Output of a DFT surrogate for real and hypothetical materials:

We ran ML-r²SCAN on G-phase Zr6Ni16Ge7 and found that its ρ(300 K) is 72 μΩ cm.

We ran ML-r²SCAN on La2YS3 [I4/mmm] and found that its ρ(300 K) is 25.9 μΩ cm.

We ran ML-r²SCAN on SmGaAs2 [C2221] and found that its ρ(300 K) is 49 μΩ cm.

When Ta2Ni [I4/mcm] is calculated with ML-r²SCAN, the ρ(300 K) is 43.4 μΩ cm.

When YV2Ni4Rh12 [Pmma] is calculated with ML-PBEsol, the ρ(300 K) is 31.5 μΩ cm.

When Fe2Pd9Cu [P4/mmm] is calculated with ML-r²SCAN, the ρ(300 K) is 8.0 μΩ cm.

When CrFe2SnC [R3] is calculated with ML-r²SCAN, the ρ(300 K) is 67 μΩ cm.

When Hf4Mg2In11Ir2 [P-3m1] is calculated with ML-PBEsol, the ρ(300 K) is 37.4 μΩ cm.

We ran ML-r²SCAN on CaY2Zr2P4 [I4/m] and found that its ρ(300 K) is 46.5 μΩ cm.

We ran ML-r²SCAN on BiSn2S4 [R-3m] and found that its ρ(300 K) is 136 μΩ cm.

We ran ML-PBEsol on Fe3Ni24Si5 [C2/c] and found that its ρ(300 K) is 24.2 μΩ cm.

We ran ML-PBEsol with spin–orbit coupling on PtSe [P63/mmc] and found that its ρ(300 K) is 25.2 μΩ cm.

When SmSi3Sn2GeIr3 [I4/mmm] is calculated with ML-PBEsol with spin–orbit coupling, the ρ(300 K) is 39.6 μΩ cm.

We ran ML-r²SCAN on Mo2N3 [Ibam] and found that its ρ(300 K) is 63 μΩ cm.

When Pt6Cu2B [P-62m] is calculated with ML-r²SCAN, the ρ(300 K) is 18.0 μΩ cm.

When Na3AmTa4O12 [Amm2] is calculated with ML-r²SCAN, the ρ(300 K) is 51 μΩ cm.

When TiVMn4 [Pmmm] is calculated with ML-r²SCAN, the ρ(300 K) is 34.1 μΩ cm.

We ran ML-r²SCAN on NiNbBi2 [C2/c] and found that its ρ(300 K) is 67 μΩ cm.

We ran ML-PBEsol on DySn3Te10 [Fm-3m] and found that its ρ(300 K) is 106 μΩ cm.

When Zr2GaN [R-3m] is calculated with ML-r²SCAN, the ρ(300 K) is 31.8 μΩ cm.

We ran ML-r²SCAN on La3Pd20Si6 [Fm-3m] and found that its ρ(300 K) is 44.1 μΩ cm.

When Re8Mg [I4/mmm] is calculated with ML-PBEsol, the ρ(300 K) is 27.5 μΩ cm.

When Sr2LaIr9 [R-3m] is calculated with ML-r²SCAN, the ρ(300 K) is 126 μΩ cm.

We ran ML-PBEsol on WB [Cmcm] and found that its ρ(300 K) is 12.0 μΩ cm.